formula & space group & method & electronic dielectric permittivity ε_el (r2SCAN meta-GGA) \\
\hline
Tl2Zr(AsO4)2 & P-3, no. 147 & ML-r2SCAN meta-GGA & 3.45 \\